Estimated by a model fitted to DFT

tetragonal Nb3Si2(110)/orthorhombic Sr2Nb2O7(010) interface by ML-estimated r2SCAN+rVV10 (remark: this method failed a lab check: work of separation) -> work of separation (WoS) 1.3 J/m²
tetragonal MoO2(001)/tetragonal HfO2(100) interface by ML-estimated r2SCAN+rVV10 (remark: this method failed a lab check: work of separation) -> work of separation (WoS) 1.7 J/m²
tetragonal MoSi2(001)/cubic ThN(100) interface by ML-estimated r2SCAN+rVV10 -> work of separation (WoS) 2.5 J/m²
tetragonal Nb4N5(001)/tetragonal TaTe4(100) interface by ML-estimated r2SCAN+rVV10 -> work of separation (WoS) 0.9 J/m²
Pmmn Cu3Sn(001) on Fd-3m Ge(100) by ML-estimated r2SCAN+rVV10 (remark: this method failed a lab check: work of separation) -> work of separation (WoS) 1.5 J/m²
Pm-3m MgAg(110) on P4/mcc NbTe4(100) by ML-estimated r2SCAN+rVV10 -> work of separation (WoS) 1 J/m²
Fm-3m PaN(100) on Fm-3m TiN(100) by ML-estimated r2SCAN+rVV10 -> work of separation (WoS) 2 J/m²
Pm-3m YPt3(100) on I4/mmm RbAgO(110) by ML-estimated r2SCAN+rVV10 (remark: this method failed a lab check: work of separation) -> work of separation (WoS) 1.2 J/m²